According to ML-r2SCAN, Na₅Pd₃Ru₂F₂₂ in #26 has an ε(0) of 6.3. At the ML-r2SCAN level, the (11-2) surface of BaSnSiO5 in C2/c (from the bulk band edges) shows an E_vac − E_VBM of 6.9 eV. According to ML-r2SCAN+rVV10, the ilmenite-type CaSnO₃ (011̄2)/MgB₂ (101̄1) interface (remark: this method failed a lab check) has a work of interfacial separation of 2.2 J m⁻². At the ML-r2SCAN level, BiOsO₄ in #127 (T = 300 K) shows a κL (isotopically pure) of 5 W/(m K). At the ML-r2SCAN level, MnSi₂ in #64 shows an electronic dielectric constant of 24. At the ML-PBEsol level, PaVC₂ in #129 shows a bulk modulus B of 250 GPa. At the ML-PBEsol level, BaBi₃Fe₃TiO₁₂ in #1 shows a formation energy per atom of -1.8 eV per atom. At the ML-r2SCAN level, Y₂MgZr₁₀P₁₄ in #70 shows a formation energy per atom of -1.5 eV per atom. At the ML model of a dielectric-dependent hybrid + SOC level, a K₀.₅Ag₀.₅TaO₃/Ba₀.₅Sr₀.₅TiO₃ heterostructure, (001) orientation, at the in-plane lattice constant of SrHf₀.₅Ge₀.₅O₃ (remark: this method failed a lab check) shows a CBO (Ba₀.₅Sr₀.₅TiO₃ − K₀.₅Ag₀.₅TaO₃) of -0.2 eV. According to ML-r2SCAN with HSE06 band edges, interstitial P in GaAl2P3 in R3m (remark: further charges may be stable) has an acceptor ionization energy (0/-1) of 1.3 eV. At the ML-r2SCAN level, Sr dissolved in Ni at 900 K shows a grain boundary segregation free energy of -2.2 eV. According to ML-r2SCAN, TaPt2 on ZnSe(110) has an interface energy E_int of 1.4 J m⁻². At the ML-r2SCAN level, Sr₂ZnGe₃ in #74 shows a G of 35 GPa. At the ML-r2SCAN level, the (110) facet of Au₃Ga₃Ge₄ in #229 shows an E_surf of 0.5 J m⁻². At the ML-r2SCAN level, TiBi2 in Fddd shows a bulk modulus B of 74 GPa. At the ML-r2SCAN level, an AlOs/HfSiO₄ stack (remark: a learned potential made the glass; this method failed a lab check) shows an effective gate work function φm,eff of 4.1 eV.